Estimates for ideal, clean interfaces

Im-3m W(110) on R-3 MgTiO3(01-12) | ML-predicted r2SCAN+rVV10 (remark: this method failed a lab check: work of separation) | work of separation W<sub>sep</sub>: 2.03 J/m^2
Fm-3m Cu(100) on Pm-3n Nb3Sn(110) | ML-predicted r2SCAN+rVV10 | work of separation W<sub>sep</sub>: 3.9 J/m^2
film of hexagonal V<sub>2</sub>AlC(0001) on cubic LaPd<sub>3</sub>(111) | ML-predicted r2SCAN+rVV10 | work of separation W<sub>sep</sub>: 3.65 J/m^2
Fm-3m Ag(111) on Pm-3m LaB6(111) | ML-predicted r2SCAN+rVV10 | work of separation W<sub>sep</sub>: 1.6 J/m^2
film of orthorhombic LaScO<sub>3</sub>(100) on orthorhombic LaInO<sub>3</sub>(100) | ML-predicted r2SCAN+rVV10 | work of separation W<sub>sep</sub>: 2.78 J/m^2
AgMg(110) on Sn-ended Ti2SnC(0001) (211 MAX structure) | ML-predicted r2SCAN+rVV10 (remark: this method has passed no lab check, and failed one on pairs that react) | work of separation W<sub>sep</sub>: 1.77 J/m^2
P63/mmc Ti(0001) on I4/m Zr5Te4(110) | ML-predicted r2SCAN+rVV10 | work of separation W<sub>sep</sub>: 2.3 J/m^2
P4/mmm CuAu(110) on R-3m CaCN2(01-12) | ML-predicted r2SCAN+rVV10 (remark: this method failed a lab check: work of separation) | work of separation W<sub>sep</sub>: 0.77 J/m^2
P-3m1 Zr5Te6(10-10) on R-3m PtTe(0001) | ML-predicted r2SCAN+rVV10 | work of separation W<sub>sep</sub>: 0.49 J/m^2
film of trigonal SiTe<sub>2</sub>(0001) on tetragonal FePt(100) | ML-predicted r2SCAN+rVV10 | work of separation W<sub>sep</sub>: 2.23 J/m^2
film of cubic RbAu(100) on tetragonal Cu<sub>2</sub>HgGeS<sub>4</sub>(001) | ML-predicted r2SCAN+rVV10 | work of separation W<sub>sep</sub>: 0.68 J/m^2
film of cubic CsF(100) on orthorhombic BiInO<sub>3</sub>(110) | ML-predicted r2SCAN+rVV10 | work of separation W<sub>sep</sub>: 0.48 J/m^2